Machine-learning estimates, not calculations

| compound | method | remark | interfacial work of separation [J/m²] |
|---|---|---|---|
| TbAs(100) (Fm-3m) grown on Pa(101) (I4/mmm) | ML-r2SCAN+rVV10 | - | 2.35 |
| TiGe2(111) (Fddd) grown on Sc5Si3(10-10) (P63/mcm) | ML-r2SCAN+rVV10 | - | 2.57 |
| CaS(100) (Fm-3m) grown on Cu2ZnGeTe4(001) (I-4) | ML-r2SCAN+rVV10 | - | 0.53 |
| CuAl2(211) (I4/mcm) grown on GeTe(100) (Fm-3m) | ML-r2SCAN+rVV10 | this method failed a lab check: work of separation | 1.12 |
| R-3m As(0001) on P4/nmm CuMnAs(001) | ML-r2SCAN+rVV10 | - | 1.39 |
| Ru(0001) on BaWO4(001) (scheelite structure) | ML-r2SCAN+rVV10 | this method failed a lab check: a work of adhesion's change between two substrates | 0.92 |
| Pm-3m PrCd(110) on C2/m Nb2Se(100) | ML-r2SCAN+rVV10 | - | 1.84 |
| TaB2(10-12) (P6/mmm) grown on YH2(111) (Fm-3m) | ML-r2SCAN+rVV10 | - | 2.45 |
| TiSi2(001) (Fddd) grown on HfRu(110) (Pm-3m) | ML-r2SCAN+rVV10 | - | 3.89 |
| BaO2H2(001) (P21/c) grown on BiI3(0001) (R-3) | ML-r2SCAN+rVV10 | - | 0.26 |
| NiB(010) (Cmcm) grown on LaMg(110) (Pm-3m) | ML-r2SCAN+rVV10 | - | 2.65 |
| Cu2ZnSnS4(001) (I-4) grown on SrO2(001) (I4/mmm) | ML-r2SCAN+rVV10 | - | 0.52 |